PtCoBa3O6 in C2/c, monoclinic / ML-DFT (r2SCAN) / average electron effective mass 7.3 m₀